Machine-learning estimates, not calculations

Formula; Case; Method; Migration barrier [eV]
Ga1 N1; vacancy-mediated iron diffusion on the gallium sublattice, doubly negative; surrogate r2SCAN meta-GGA; 2.21